| Crystal | Space group | Case | Method | Remark | Result |
|---|---|---|---|---|---|
| Ac1 Na1 Pb2 Se4 | No. 139 | V_Na center | ML-HSE | further charges may be stable | (0/1-) charge transition level above the VBM 0.00 eV |
| Sb2SiTe4 | R3m | - | ML-r²SCAN | - | direction-averaged phonon thermal conductivity of the isotopically pure crystal at 300 K from the Boltzmann transport equation with r2SCAN 1.34 W/m·K |
| Cr3 Si1 Ta2 | No. 194 | V_Cr× center, Cr-rich | ML-r²SCAN | - | formation enthalpy 2.71 eV |
| zirconium ditelluride/1L palladium disulfide contact | - | - | ML-r²SCAN+rVV10 | - | rigid work of separation 0.26 J/m^2 |
| (10-17)-oriented Li3 N1 O20 Pb15 Ti1 surface | No. 148 | from the bulk band edges | ML-r²SCAN | - | ionization potential (IP) 4.75 eV |
| In0.4375Ga0.5625As0.3125Sb0.6875/Zn0.75Cd0.25S0.1875Se0.125Te0.6875 heterojunction on GaSb(110) | - | - | ML-HSE06 with spin–orbit coupling | this method failed a lab check | CBO (second layer − the first layer) 0.36 eV |
| Mg2 Ni1 | No. 62 | V_Ni× center, Ni-rich | ML-r²SCAN | - | formation enthalpy 0.74 eV |
| C28 Pb1 Si27 | No. 194 | - | ML-r²SCAN | - | estimated bandgap 1.54 eV |
| SrLa2CoO6 | P21 | - | ML-r²SCAN+U | - | E_f -2.82 eV/atom |
| amorphous SiMgTiON (23.1 at.% Si, 13.9 at.% Mg, 6.5 at.% Ti, 23.2 at.% O and 33.3 at.% N) | - | - | ML-r²SCAN with HSE06's shift | a learned potential made the glass; this method failed a lab check | estimated optical band gap E_g from the Tauc plot 3.53 eV |
| Mg6 O1 S5 | No. 12 | 300 K | ML-r²SCAN | - | lattice contribution to thermal conductivity in the isotopically pure limit 6.0 W/m·K |
| Ir on diamond(001) | - | - | ML-r²SCAN with HSE06 band edges | this method failed a lab check | electron Schottky barrier 4.55 eV |
| Mg5 S4 Se1 | No. 119 | - | ML-DD-r²SCANH with spin-orbit coupling | - | estimated bandgap 5.11 eV |
| NaSr2Ge2 | P4/mbm | (100) surface | ML-r²SCAN | - | specific surface energy 0.59 J/m^2 |
| amorphous lanthanum hafnium boron oxide (Hf/(La+Hf+B) = 0.38, B/(La+Hf+B) = 0.17) | - | - | ML-r²SCAN with HSE06's shift | a learned potential made the glass; this method failed a lab check | estimated optical band gap E_g from the Tauc plot 5.56 eV |
| Ba4Sr3 | I4/mmm | - | ML-r²SCAN | - | plasma frequency ω_p 1.63 eV |
| amorphous Se-As-Sb (34 at.% As and 12 at.% Sb, balance Se) | - | - | ML-r²SCAN+D3 | a learned potential made the glass | estimated bandgap without tail states 1.60 eV |
| Ba3In2Te4 | P-3m1 | - | ML-HSE | - | ε_∞ 7.72 |
| Ge0.875Sn0.125/Si0.3125Ge0.65625Sn0.03125 heterojunction on GaAs(001) | - | - | ML-HSE06 with spin–orbit coupling | this method failed a lab check | VBO (first layer − the second layer) 0.46 eV |
| film of iridium(001) on orthorhombic perovskite-type lanthanum gallate (120) | - | - | ML-r²SCAN+rVV10 with HSE06 band edges | - | electron Schottky barrier 2.82 eV |
| Ir1 P1 Sr2 | No. 38 | V_Ir× center, Ir-rich | ML-r²SCAN | - | formation enthalpy 0.88 eV |
| P63/mmc Ti(10-11) on Fm-3m ScN(100) | - | - | ML-r²SCAN+rVV10 with HSE06 band edges | this method failed a lab check | electron Schottky barrier -0.09 eV |
| interface between Hf2Tb2O7 and germanium | - | - | ML-r²SCAN with hybrid band edges | a learned potential made the glass; this method failed a lab check; 4f levels left out | CBO (insulator − the semiconductor) 2.72 eV |
| amorphous zinc indium magnesium oxide (In/(Zn+In+Mg) = 0.33, Mg/(Zn+In+Mg) = 0.12) | - | - | ML-r²SCAN+rVV10 | a learned potential made the glass | modulus of elasticity 101 GPa |
| Au2 Cu1 Ta1 Te4 | No. 123 | 300 K | ML-r²SCAN | - | lattice contribution to thermal conductivity in the isotopically pure limit 1.78 W/m·K |
| bismuth oxyfluoride (001)/cadmium cyanamide (01-12) heterojunction | - | - | ML-r²SCAN+rVV10 with HSE06 band edges | - | VBO (film − the substrate) -2.12 eV |
| Ca1 Hf2 Sn1 | No. 63 | - | ML-r²SCAN | - | plasma frequency ω_p 2.28 eV |
| C30H48O | No. 1 | C_i center, under the most favorable growth conditions for the defect | ML-r²SCAN with HSE06 band edges | further charges may be stable | defect formation energy at mid-gap 3.02 eV |
| PtGa2 on ZnO(10-10) | - | - | ML-r²SCAN with HSE06 band edges | this method failed a lab check | electron Schottky barrier 0.02 eV |
| Sr4SnN4 | P-1 | - | ML-r²SCAN, quasi-harmonic to first order | - | direction-averaged linear expansion coefficient α_L(300 K) computed with the r2SCAN functional 9.9 ppm/°C |
| K2ZnS | Fm-3m | - | ML-QSGW | - | estimated bandgap 3.56 eV |
| Sr2TiPd4Sb3 | P-4m2 | - | ML-r²SCAN | - | estimated bandgap 0.00 eV |